Surrogate-model predictions

## polar orthorhombic HfO2, complex of F substituting for O and Te at a site normally held by O at nearest-neighbour separation
ML-estimated HSE06 results
binding energy of the neutral pair: 0.61 eV

## 4H-SiC, nearest-neighbor pair of a Sn atom occupying a Si site and substitutional Al on the Si sublattice
estimated HSE06 results
defect-pair binding energy for Al_Si(0) + Sn_Si(0) → Al_Si–Sn_Si(0): 0.02 eV